K$_{2}$YbMgAs$_{2}$ [P-4m2] by ML-r2SCAN+rVV10 => m$_{e}$* (DOS) 0.55 m₀
Sr4Ni2O7 [P21/c], at 300 K by ML-r²SCAN => 100 × κ$_{C}$/(κ$_{P}$ + κ$_{C}$) 14.1
Mg$_{3}$Co$_{2}$Ni$_{3}$Rh$_{2}$O$_{12}$ [C2/c] by ML-r2SCAN+U => phonon contribution to the Helmholtz free energy (T = 1000 K) -179 meV/atom
ordered Sr$_{0.5}$Ca$_{0.5}$TiO$_{3}$ [P-1] by ML-HSE => predicted E$_{gap}$ with SO coupling 4.41 eV